Estimated by a model fitted to DFT

With estimated HSE, we obtain for the C–O complex (C_i–O_C) in cubic diamond (C) (remark: shallow levels aren't counted) a donor level (+/0) above Ev of 1.33 eV.

With ML-predicted HSE, we obtain for the Ge–As complex (GeY–AsY) in bixbyite Y2O3 (remark: shallow levels aren't counted) a transition level (+/-) above Ev of 3.6 eV.

With ML-predicted HSE, we obtain for a pair made of a vanadium interstitial defect and substitutional F on the O site in rutile TiO2 (No. 136) (remark: shallow levels aren't counted) a transition level (4+/3+) above Ev of 1.99 eV.

With ML-predicted HSE, we obtain for the N–Cu complex (N_i–Cu_i) in m-HfO2 (remark: shallow levels aren't counted) a transition level (2-/4-) above Ev of 5.5 eV.

Calculations on the vacancy–Hf complex (VN–HfSi) in beta-Si3N4 (No. 176) with estimated HSE (remark: shallow levels aren't counted) yield a donor level (+/0) above Ev of 2.33 eV.

Calculations on the Hf–Cd complex (HfZr–CdZr) in monoclinic ZrO2 with estimated HSE (remark: shallow levels aren't counted) yield a donor level (+/0) above Ev of 0.43 eV.

Calculations on the Cu–vacancy complex (Cu_i–V_B) in c-BN with ML-predicted HSE (remark: shallow levels aren't counted) yield a double acceptor level (-/2-) above Ev of 3.24 eV.

Calculations on a pair made of a vanadium interstitial defect and substitutional Cl on the O site in c-In2O3 with ML-predicted HSE (remark: shallow levels aren't counted) yield a transition level (4+/3+) above Ev of 1.69 eV.